Estimated by a model fitted to DFT

Q: What does ML-r2SCAN+rVV10 give for molybdenum(100) deposited on β-W(100)?
A: The work of separation is 5.9 J/m².

Task: estimate the ML-r2SCAN+rVV10 result for platinum(111) deposited on Li2CeP2(0001) (remark: this method failed a lab check: work of separation).
Answer: work of separation 2 J/m²

Task: estimate the ML-r2SCAN+rVV10 result for molybdenum(111) deposited on calcium(111).
Answer: work of separation 2.4 J/m²

Q: What does ML-r2SCAN+rVV10 give for La2BiO2(101) deposited on iron palladium (101)?
A: The work of separation is 1.8 J/m².